Approximate values: calculated results with some random noise added.

We report the approximate HSE06 with spin–orbit coupling ΔΦBn for the Al-for-Ge substitution at plane 5, site 3 (1 Ge + 3 Si coordination) in a-Ti0.50(Si,Ge)0.50-on-Si0.5Ge0.5 contact sample 4 as about 0.99 eV.
System: Mn migration by the vacancy mechanism in Ru (P63/mmc, hcp, on Ru's site, paired with a vacancy of Ru); functional: approximate r²SCAN; solute-vacancy binding energy (positive = attractive): about 0.07 eV.
Approximate r2SCAN+rVV10 with HSE06 band edges p-type barrier height for tetragonal Pd4S(100) on a zinc-blende BeTe(110) substrate (remark: this method failed a lab check: a barrier's change between two metals on one substrate): 0.84 eV.
Using approximate HSE06 with spin–orbit coupling, we find that the barrier height for electrons going from In0.0625Al0.9375Sb to In0.5Ga0.5As0.4375Sb0.5625 for In0.0625Al0.9375Sb/In0.5Ga0.5As0.4375Sb0.5625 on GaSb(001) is -0.9 eV.
At the approximate dielectric-dependent hybrid with spin–orbit coupling level, the barrier height for electrons going from β-Al0.75Ga1.25O3 to β-Al1.25Ga0.75O3 for β-Al0.75Ga1.25O3/β-Al1.25Ga0.75O3 on β-Al0.25Ga1.75O3(001) is about 0.27 eV.
Based on approximate HSE, the Em (3D) for interstitial gallium diffusion in corundum Al2O3 (q = +3) is estimated at 2.90 eV.
Next is the GaAsSb (6.25% Sb)–AlGaAs (12.5% Al) heterointerface on a (110) GaAs substrate, where approximate HSE06 with spin–orbit coupling puts the barrier height for electrons going from GaAs0.9375Sb0.0625 to Al0.125Ga0.875As at 0.19 eV.
Approximate HSE complex binding energy (neutral defects, positive means attraction) for substitutional tin on the gallium site neighboring substitutional zinc on the gallium site in beta-Ga2O3: 4.28 eV.
Evaluating the complex binding energy (neutral defects, positive means attraction) for a substitutional indium impurity neighboring a substitutional nitrogen impurity in Si with approximate HSE gives 1.24 eV.
For a substitutional sulfur impurity neighboring a substitutional antimony impurity in Si, we find the approximate HSE (+/0) donor level below the conduction band to be 0.8 eV.
